Machine-learning estimates, not calculations

According to surrogate HSE, C_Al-V_N in wurtzite AlN (remark: shallow levels aren't counted) has a transition level below conduction band (-3/-4) of 0.04 eV.